ML estimates for materials that may not exist (not calculations):

We ran ML-r2SCAN+rVV10 on cuprite Cu2O(110) with a cubic FeCo(110) overlayer (remark: this method failed a lab check) and found that its W_sep is 2.51 J/m^2.